formula  space group  case  method  result
Y$_{5}$Ta$_{4}$MoC$_{9}$  P4/mmm, no. 123  -  ML-DFT (r2SCAN)  cohesive energy 7.23 eV atom⁻¹
ZnTeGa4Se8  C2  at 300 K  ML-r2SCAN+rVV10  percentage contribution of tunneling to thermal conductivity 3.7
Sc$_{2}$Se$_{3}$O$_{12}$  P$\bar{6}$m2, no. 187  -  ML-DFT (r2SCAN)  Θ$_{D}$ from the first moment of the phonon DOS 784 K
MgIn$_{2}$F$_{8}$  C2, no. 5  -  ML-r2SCAN+SOC  conduction-electron spin splitting 0.0 meV
CuAuSn$_{3}$  P$\bar{1}$, no. 2  -  ML-DFT (r2SCAN)  energy gain of the FM state over the most stable alternative spin configuration 0 meV per magnetic atom
Rb$_{3}$LaSb$_{2}$O$_{6}$  Fm$\bar{3}$m, no. 225  -  ML-r2SCAN+SOC  r²SCAN bandgap including SOC 3.24 eV
Pt3Sn  P63/mmc  -  ML-DFT (r2SCAN)  F$_{vib}$(298 K) -54 meV atom⁻¹
CdCoS₂  R-3m, No. 166  -  ML-r2SCAN+rVV10  elastic stiffness constant C$_{11}$ 143 GPa
MnGe2O4  Imma  -  ML-r2SCAN+U  E(VB) − E(VB−1) in the spin channel of the valence-band maximum 0.187 eV
Mg$_{3}$VBi$_{2}$Pt$_{2}$  I$\bar{4}$3d, no. 220  -  ML-DFT (r2SCAN)  imaginary part of the dielectric constant at a wavelength of 633 nm 20.9
Ruddlesden–Popper NaSmTiO$_{4}$  P4/nmm, no. 129  -  ML-r2SCAN shifted to the HSE06 gap  RI at 589 nm 2.03
Sr2Cd2P3  C2/m  -  ML-r2SCAN+rVV10 and r2SCAN  position of the strongest infrared absorption band 209 cm^-1